Compound; Method; Remark; Result
Ag2MoS4(001) [I-42m] with a tetragonal BaTe3(001) overlayer; ML-r²SCAN+rVV10 with HSE06 band edges; -; barrier height for holes going from BaTe3 to Ag2MoS4 -0.1 eV
monoclinic InTaO4(11-1) with a rhombohedral AlF3(10-14) overlayer; ML-r²SCAN+rVV10 with HSE06 band edges; -; barrier height for holes going from AlF3 to InTaO4 -3.0 eV
P-3m1 ZrSe2(0001) on F-43m SiC(110); ML-r²SCAN+rVV10 with HSE06 band edges; -; barrier height for holes going from ZrSe2 to SiC 0.9 eV
Fm-3m NaF(100) on C2/m Al2O3(100); ML-r²SCAN+rVV10 with HSE06 band edges; -; barrier height for holes going from NaF to Al2O3 -2.3 eV
rhombohedral CaCN2(01-12) with a tetragonal AgInS2(110) overlayer; ML-r²SCAN+rVV10 with HSE06 band edges; -; barrier height for holes going from AgInS2 to CaCN2 0.7 eV
orthorhombic SrZrO3(010) with an orthorhombic SrBi2Ta2O9(100) overlayer; ML-r²SCAN+rVV10 with HSE06 band edges; -; barrier height for holes going from SrBi2Ta2O9 to SrZrO3 0.2 eV
C2/c Lu2SiO5(10-1) on P21/c As2S3(010); ML-r²SCAN+rVV10 with HSE06 band edges; -; barrier height for holes going from Lu2SiO5 to As2S3 -1.8 eV
Im-3 IrP3(100) on P41212 TeO2(100); ML-r²SCAN+rVV10 with HSE06 band edges; -; barrier height for holes going from IrP3 to TeO2 2.7 eV
hexagonal K3Sb(0001) with a hexagonal MoSe2(0001) overlayer; ML-r²SCAN+rVV10 with HSE06 band edges; -; barrier height for holes going from MoSe2 to K3Sb -0.9 eV
orthorhombic RuSb2(010) with an orthorhombic Ca3AsN(100) overlayer; ML-r²SCAN+rVV10 with HSE06 band edges; -; barrier height for holes going from Ca3AsN to RuSb2 0.3 eV
cubic SrS(100) with a cubic RbBr(100) overlayer; ML-r²SCAN+rVV10 with HSE06 band edges; -; barrier height for holes going from RbBr to SrS -1.7 eV
orthorhombic BaTiO3(100) with a cubic BaS(100) overlayer; ML-r²SCAN+rVV10 with HSE06 band edges; -; barrier height for holes going from BaS to BaTiO3 1.7 eV
antifluorite K2Te(110) with a cubic Bi2Sn2O7(110) overlayer; ML-r²SCAN+rVV10 with HSE06 band edges; -; barrier height for holes going from Bi2Sn2O7 to K2Te -1.5 eV
orthorhombic Rb2PtS2(001) with a wolframite NiWO4(120) overlayer, lattice match 2; ML-r²SCAN+rVV10 with HSE06 band edges; -; barrier height for holes going from NiWO4 to Rb2PtS2 -3.1 eV
mullite-type Bi2Al4O9(100) with a hexagonal CdSe(10-10) overlayer; ML-r²SCAN+rVV10 with HSE06 band edges; -; barrier height for holes going from CdSe to Bi2Al4O9 1.1 eV
R-3m KPrS2(10-11) on Fd-3m Si(110); ML-r²SCAN+rVV10 with HSE06 band edges; 4f levels left out; barrier height for holes going from KPrS2 to Si -1.7 eV
antifluorite Li2O(111) with an orthorhombic TaVO5(010) overlayer; ML-r²SCAN+rVV10 with HSE06 band edges; -; barrier height for holes going from TaVO5 to Li2O -2.3 eV
tetragonal LaCuOSe(100) with a cubic ZnF2(110) overlayer, lattice match 2; ML-r²SCAN+rVV10 with HSE06 band edges; -; barrier height for holes going from ZnF2 to LaCuOSe -4.7 eV
tetragonal CuGaS2(110) with a cubic BaSe(100) overlayer; ML-r²SCAN+rVV10 with HSE06 band edges; -; barrier height for holes going from BaSe to CuGaS2 -0.4 eV
monoclinic InTaO4(010) with a cubic KBr(100) overlayer; ML-r²SCAN+rVV10 with HSE06 band edges; -; barrier height for holes going from KBr to InTaO4 0.1 eV
trigonal BaMg2As2(0001) with a cubic C(110) overlayer; ML-r²SCAN+rVV10 with HSE06 band edges; -; barrier height for holes going from C to BaMg2As2 -0.5 eV
Cmcm CsCuO(110) on I-42d CuAlTe2(001); ML-r²SCAN+rVV10 with HSE06 band edges; -; barrier height for holes going from CsCuO to CuAlTe2 0.7 eV
orthorhombic MgB7(011) with a rhombohedral Bi2Te3(0001) overlayer; ML-r²SCAN+rVV10 with HSE06 band edges; -; barrier height for holes going from Bi2Te3 to MgB7 0.1 eV
F-43m AlSb(110) on P63/mmc InSe(0001); ML-r²SCAN+rVV10 with HSE06 band edges; -; barrier height for holes going from AlSb to InSe 0.7 eV
P-1 CaGe2O5(010) on P-3m1 BaMg2Sb2(0001); ML-r²SCAN+rVV10 with HSE06 band edges; -; barrier height for holes going from CaGe2O5 to BaMg2Sb2 -4.0 eV
rock-salt LuN(100) with a monoclinic YNbO4(010) overlayer; ML-r²SCAN+rVV10 with HSE06 band edges; -; barrier height for holes going from YNbO4 to LuN -3.8 eV
Pnnm OsSb2(010) on P63/mmc BaAgSb(10-12); ML-r²SCAN+rVV10 with HSE06 band edges; -; barrier height for holes going from OsSb2 to BaAgSb -0.9 eV
orthorhombic Ba2ZnSb2(010) with a cubic CdF2(110) overlayer; ML-r²SCAN+rVV10 with HSE06 band edges; -; barrier height for holes going from CdF2 to Ba2ZnSb2 -5.1 eV
cubic Si(110) with a trigonal SrSb2O6(10-12) overlayer; ML-r²SCAN+rVV10 with HSE06 band edges; -; barrier height for holes going from SrSb2O6 to Si -4.0 eV
tetragonal Rb2HgO2(110) with a cubic KCl(110) overlayer, lattice match 2; ML-r²SCAN+rVV10 with HSE06 band edges; -; barrier height for holes going from KCl to Rb2HgO2 -2.0 eV
orthorhombic ThSe2(100) with a cubic GaP(110) overlayer; ML-r²SCAN+rVV10 with HSE06 band edges; -; barrier height for holes going from GaP to ThSe2 0.2 eV
cubic Ar(111) with a tetragonal Cu2ZnSnSe4(100) overlayer; ML-r²SCAN+rVV10 with HSE06 band edges; -; barrier height for holes going from Cu2ZnSnSe4 to Ar 5.2 eV